Surrogate-model predictions

hexagonal GeO2, nearest-neighbor Br_O–F_O pair / surrogate HSE06 / association energy (neutral defects, energy cost of separating the pair) 2.82 eV
AlN, nearest-neighbor Mn_i–Na_i pair / ML-HSE06 (remark: shallow levels aren't counted) / E(0/-1) - E_VBM 5.48 eV
α-quartz SiO2, nearest-neighbor Be_Si–C_Si pair / ML-HSE06 / association energy ((Be_Si-C_Si) (q = 0) from Be_Si (q = 0) + C_Si (q = 0), energy cost of separating the pair) 1.17 eV
4H-SiC in P63mc, As on Si's site next to S on C's site / ML-estimated HSE06 / association energy ((As_Si-S_C) (q = +1) from As_Si (q = +1) + S_C (q = 0), energy cost of separating the pair) 1.05 eV